Approximate values from a learned model for materials that may not exist (not simulated directly):

ML-r2SCAN+rVV10 and r2SCAN run on Cd3 Se2 Te1 (Cc, monoclinic) finished: largest longitudinal e = 0.21 C/m²
ML-r2SCAN+rVV10 run on AgHgSeF (Pmma) finished: bulk over shear modulus = 4.34
ML-r2SCAN+U run on Ca2CoInO6 (P-1) finished: predicted gap slope with log volume = 0.30 eV
ML-r²SCAN run on ordered Zr2.5Ti0.5Ru2 (P4/mmm, tetragonal) finished: interband ε2 (1.5 eV) = 29.6